Estimates, from a fitted model

Columns: ML-estimated bulk modulus [GPa]; ML-estimated Debye θ [K]
Ca$_4$Sn$_3$F$_{20}$ (calcium tin fluoride) is 27 291
Nb$_{0.51}$W$_{0.49}$ intermetallic is 240 318
Pr$_2$Mo$_2$O$_7$ (praseodymium molybdenum oxide) is 150 464
VIn$_2$ intermetallic is 78 260
Tm2FePdO5 is 150 366
Mg(ClO$_3$)$_2$ is 21 315
Ni$_4$Sb$_{7.06}$Sn$_{4.94}$ is 80 252
Sr$_3$Sb$_2$ (strontium antimonide) is 35 198
Ca$_2$Mo$_3$O$_8$ (calcium molybdenum oxide) is 130 492
Te0.9W0.1O2 is 51 253
Sn$_{0.48}$Ge$_{0.52}$S is 39 241
BSn is 100 380
ZrTaPd is 160 257
Na$_2$Mn(HfO$_3$)$_2$ is 130 424
Si0.1Cu0.9 is 140 342
GeB6 [R-3m] is 130 698
Li$_6$Ca$_3$Nd$_6$Nb$_2$O$_{20}$ is 110 450
Lu$_4$Te$_6$Ir$_3$S$_6$ is 66 190
Hf$_6$Si$_{16}$Rh$_7$ is 180 400
cubic Au$_{1.2}$Ag$_{0.8}$S (gold silver sulfide) [Pn$\bar{3}$m, cubic] is 47 87.3
Ga$_{0.7}$Sn$_{0.3}$Pd intermetallic is 130 260
TlNiF$_3$ (thallium nickel fluoride) is 80 323
CaGa$_9$Co$_2$ intermetallic is 80 327
Na3InF6 is 42 356